* a-La19.9Hf11.6Zr9.9O29.9N28.7: ML-r2SCAN (remark: a learned potential made the glass) dielectric constant κ (static) 26.3
* NiPtF6 (space group P-3): ML-r2SCAN ε_elec from r2SCAN 3.19
* Br6SrZr (space group No. 12): ML-r2SCAN+rVV10 electron effective mass m* 1.77 m_0
* ZnxCd1−xSe (x = 0.6875)/Hg0.1875Zn0.5625Mg0.25Se, coherently strained to (001)-oriented Zn0.375Cd0.625Se: ML-HSE06 + spin-orbit coupling (remark: this method failed a lab check) valence band offset ΔE_v (positive if lower in Hg0.1875Zn0.5625Mg0.25Se) 0.07 eV
* LaPtSi3 (space group I4mm): ML-r2SCAN B_0 124 GPa
* AsKO4Zn (space group No. 82): ML-r2SCAN B_0 39.6 GPa
* BeF4Li2 (space group No. 227), F antisite on the Li site, in the growth that favours it most: ML-r2SCAN+rVV10 with HSE06 band edges (remark: further charges may be stable) formation energy for E_F in the middle of the band gap 0.53 eV
* amorphous Si57Ti26Y17 oxide: ML-r2SCAN+rVV10 (remark: a learned potential made the glass) density 3.16 g cm⁻³
* Sr2PtGa3 (space group Fdd2), (010) surface: ML-r2SCAN surface energy σ 0.80 J/m²
* YInO3/BiGaO3, coherently strained to (001)-oriented SrTiO3: an ML model of a dielectric-dependent hybrid + spin-orbit coupling (remark: this method failed a lab check) conduction band offset ΔE_c (positive if lower in YInO3) -0.99 eV
* film of SrGa4O7(100) on BeO(11-20): ML-r2SCAN+rVV10 with HSE06 band edges valence band offset ΔE_v (positive if lower in BeO) 0.99 eV
* CaIr9Y2 (space group No. 166), (01-18) face: ML-r2SCAN workfunction 4.18 eV